Values estimated by a neural network for possibly hypothetical materials.

- Lu3RhO6 (P21/c): ML-HSE06 estimated bandgap energy 3.71 eV